Estimated by a model fitted to DFT

monoclinic magnesium tungstate (11-1)/B1 cadmium oxide (100) interface by estimated r2SCAN+rVV10 => separation work 1.09 J/m2
body-centered cubic molybdenum(111)/tetragonal bismuth oxyselenide (103) interface by estimated r2SCAN+rVV10 (remark: this method failed a lab check: work of separation) => separation work 2.28 J/m2
cubic germanium(100)/α-Ge3N4(10-10) interface by estimated r2SCAN+rVV10 => separation work 2.3 J/m2
tetragonal calcium molybdate (001)/polar orthorhombic zirconia(100) interface by estimated r2SCAN+rVV10 => separation work 2.16 J/m2
P63/mcm Y5Ge3(0001) on P63mc CdSe(10-10) by estimated r2SCAN+rVV10 (remark: this method failed a lab check: work of separation) => separation work 1.88 J/m2
Fm-3m ScSe(100) on R-3m CdCN2(11-20) by estimated r2SCAN+rVV10 (remark: this method failed a lab check: work of separation) => separation work 1.04 J/m2
tetragonal platinum(II) sulfide (112)/orthorhombic barium chloride (001) interface by estimated r2SCAN+rVV10 => separation work 0.98 J/m2
cubic V3Sn(100)/cubic V3Ge(100) interface by estimated r2SCAN+rVV10 => separation work 4.82 J/m2
cubic niobium-tin(111)/trigonal tin disulfide (0001) interface by estimated r2SCAN+rVV10 (remark: this method failed a lab check: work of separation) => separation work 3.42 J/m2
hexagonal close-packed lutetium(10-11)/α-W(110) interface by estimated r2SCAN+rVV10 => separation work 4.02 J/m2
magnesium(0001)/lanthanum oxybromide (001) (matlockite type) by estimated r2SCAN+rVV10 (remark: this method failed a lab check: a work of adhesion's change between two substrates) => ideal work of separation (W_sep) 0.2 J/m2
Fddd TiSi2(111) on Pm-3m CoAl(110) by estimated r2SCAN+rVV10 => separation work 3.38 J/m2
antifluorite dirhodium phosphide (111)/rhombohedral yttrium iodide (0001) interface by estimated r2SCAN+rVV10 (remark: this method failed a lab check: work of separation) => separation work 0.48 J/m2
orthorhombic Ti6Ge5(010)/cubic potassium chloride (110) interface by estimated r2SCAN+rVV10 (remark: this method failed a lab check: work of separation) => separation work 0.59 J/m2
face-centered cubic rhodium(100)/orthorhombic silver metagermanate (001) interface by estimated r2SCAN+rVV10 (remark: this method failed a lab check: work of separation) => separation work 2.57 J/m2
barium(110)/zirconium silicate (101) (zircon type) by estimated r2SCAN+rVV10 (remark: this method failed a lab check: a work of adhesion's change between two substrates) => ideal work of separation (W_sep) 1.38 J/m2